RhPdB (Fdd2)
functional: ML-r2SCAN meta-GGA
phonon-limited resistivity at 300 K: 23.1 μΩ cm

ZnNi2Ba (P2_12_12, orthorhombic)
functional: ML-r2SCAN meta-GGA
phonon-limited resistivity at 300 K: 30.1 μΩ cm

MgScAl4Pd2 (P-3m1)
functional: ML-r2SCAN meta-GGA
phonon-limited resistivity at 300 K: 12.9 μΩ cm

PtInCa (R-3m, rhombohedral)
functional: ML-r2SCAN meta-GGA
phonon-limited resistivity at 300 K: 18.3 μΩ cm

SnSr2 (P4/mnc, tetragonal)
functional: ML-r2SCAN meta-GGA
phonon-limited resistivity at 300 K: 98 μΩ cm

ZnY5Te4 (I4/m, tetragonal)
functional: ML-r2SCAN meta-GGA
phonon-limited resistivity at 300 K: 54 μΩ cm

MgLa2Si2 (P4/mbm, tetragonal)
functional: ML-r2SCAN meta-GGA
phonon-limited resistivity at 300 K: 62 μΩ cm

Y6Sc2Te3S (I-4m2)
functional: ML-r2SCAN meta-GGA
phonon-limited resistivity at 300 K: 123 μΩ cm

Y2MnBBi (Cmcm, orthorhombic)
functional: ML-DFT (PBEsol)
phonon-limited resistivity at 300 K: 99 μΩ cm

Y2AsSe (P6_3/mmc, hexagonal)
functional: ML-DFT (PBEsol)
phonon-limited resistivity at 300 K: 23.1 μΩ cm

InPd7Se2 (I4/mmm, tetragonal)
functional: ML-DFT (PBEsol)
phonon-limited resistivity at 300 K: 38.9 μΩ cm

GaCu2Ca2 (Immm, orthorhombic)
functional: ML-r2SCAN meta-GGA
phonon-limited resistivity at 300 K: 19.2 μΩ cm

La6TiGa9Ni2Ru3 (I4/mmm)
functional: ML-r2SCAN meta-GGA
phonon-limited resistivity at 300 K: 106 μΩ cm

CoMn4Ti5 (P4/mmm, tetragonal)
functional: ML-r2SCAN meta-GGA
phonon-limited resistivity at 300 K: 22.6 μΩ cm

Hf2Ge (I4/mcm)
functional: ML-r2SCAN meta-GGA
phonon-limited resistivity at 300 K: 23.1 μΩ cm

Ba2NdN2 (Immm)
functional: ML-PBEsol + SOC
phonon-limited resistivity at 300 K: 81 μΩ cm

Ir3Ge (P2, monoclinic)
functional: ML-r2SCAN meta-GGA
phonon-limited resistivity at 300 K: 84 μΩ cm

TiNbWIr (F-43m)
functional: ML-r2SCAN meta-GGA
phonon-limited resistivity at 300 K: 13.1 μΩ cm

Pd29Cr4Y7 (C2, monoclinic)
functional: ML-r2SCAN meta-GGA
phonon-limited resistivity at 300 K: 53 μΩ cm

IrPdO4 (I4_1md, tetragonal)
functional: ML-DFT (PBEsol)
phonon-limited resistivity at 300 K: 31.5 μΩ cm

Sc9Al4Ga2Ge9 (I212121)
functional: ML-r2SCAN meta-GGA
phonon-limited resistivity at 300 K: 41.9 μΩ cm

AlFe9 (P4/mmm, tetragonal)
functional: ML-PBEsol + SOC
phonon-limited resistivity at 300 K: 24.8 μΩ cm

SnAg3Pd2 (P4/mmm, tetragonal)
functional: ML-DFT (PBEsol)
phonon-limited resistivity at 300 K: 7.1 μΩ cm

Au2Zr3 (I4/mmm, tetragonal)
functional: ML-r2SCAN meta-GGA
phonon-limited resistivity at 300 K: 36.8 μΩ cm

Al4Pd13La6 (Im-3m, cubic)
functional: ML-r2SCAN meta-GGA
phonon-limited resistivity at 300 K: 55 μΩ cm

TiCo15B11N15 (R-3m)
functional: ML-r2SCAN meta-GGA
phonon-limited resistivity at 300 K: 34.9 μΩ cm

GaPtSr (P2_13, cubic)
functional: ML-PBEsol + SOC
phonon-limited resistivity at 300 K: 39.3 μΩ cm

Y3SeS2 (P-3m1, trigonal)
functional: ML-r2SCAN meta-GGA
phonon-limited resistivity at 300 K: 40.4 μΩ cm

Ti3C (Cm, monoclinic)
functional: ML-r2SCAN meta-GGA
phonon-limited resistivity at 300 K: 97 μΩ cm

IrFe7AlLa3 (R-3m, rhombohedral)
functional: ML-r2SCAN meta-GGA
phonon-limited resistivity at 300 K: 116 μΩ cm

In3OsSr (I4mm, tetragonal)
functional: ML-r2SCAN meta-GGA
phonon-limited resistivity at 300 K: 36.4 μΩ cm

ordered Sn0.75Si0.25 (P-1, triclinic)
functional: ML-r2SCAN meta-GGA
phonon-limited resistivity at 300 K: 26.5 μΩ cm